Machine-learning estimates, not calculations

orthorhombic YF3, diffusing Co interstitials carrying total charge 0; ML-estimated HSE06; rate-limiting migration barrier 0.61 eV
4H-SiC in P63mc, Sc on Si's site next to Ta on C's site; ML-HSE06; equilibrium binding energy at the valence band's top 1.53 eV
TiO2 in P42/mnm, Se migration by the vacancy mechanism, rutile, on O's site, paired with a vacancy of O, charge 0; estimated r2SCAN; activation energy for migration 2.54 eV
ferroelectric orthorhombic HfO2, complex of iron substituting for hafnium and yttrium substituting for hafnium; ML-HSE06; energy gain upon Fe_Hf(+1) + Y_Hf(0) → Fe_Hf–Y_Hf(+1) 0.39 eV
bixbyite In2O3 in Ia-3, nearest-neighbor pair of Mn replacing an In atom and substitutional Mg on the In sublattice; ML-estimated HSE06; binding energy for Mg_In(-1) + Mn_In(+1) → Mg_In–Mn_In(0) 0.51 eV
diamond cubic Si, complex of the vanadium interstitial and the vanadium interstitial; ML-predicted DFT-HSE06 (remark: shallow levels aren't counted); double donor level (+/2+) above E$_v$ 0.42 eV
WSe2 in P63/mmc, interstitially diffusing S [+2], bulk 2H; ML-estimated r2SCAN; rate-limiting migration barrier 1.22 eV
Sc2O3, O-site As with an adjacent O vacancy carrying total charge +1, bixbyite; estimated r2SCAN; kinetic barrier to long-range diffusion 2.61 eV
InGaZnO4 in P2/m, Be_In-V_Zn pair, an ordered alloy; ML-estimated HSE06 (remark: shallow levels aren't counted); energy of the 0/-2 transition below the conduction band bottom 1.45 eV
wurtzite ZnO, one Zn atom in an interstitial position directly beside a single Zn interstitial; ML-predicted HSE06; binding energy, neutral complex from neutral partners -0.53 eV
wurtzite GaN, Li on Ga's site next to interstitial Mn; ML-HSE06; stabilization energy of the pair in Li_Ga(-1) + Mn_i(+3) → Li_Ga–Mn_i(+2) 3.57 eV
litharge-type SnO, interstitial Mo atoms in charge state +4; ML-predicted HSE06; diffusion barrier 1.3 eV
α-Al2O3, N on the O sublattice as a nearest neighbour of one Na atom in an interstitial position; ML-HSE06 (remark: shallow levels aren't counted); +4/+2 level, VBM-referenced 0.63 eV
HfZrO4 in Pc, nearest-neighbor pair of B in place of one Zr atom and an Al atom occupying a Hf site, an ordered alloy; ML-HSE06 (remark: shallow levels aren't counted); -2/-4 thermodynamic level (from VBM) 5.45 eV
β-Ga2O3, Zn occupying one Ga site paired with O at an interstitial site at nearest-neighbour distance; ML-estimated HSE06 (remark: shallow levels aren't counted); transition level for +1/0 relative to the VBM 0.8 eV
zinc-blende AlAs, Br interstitial with charge +1; ML-estimated HSE06; migration barrier 1.38 eV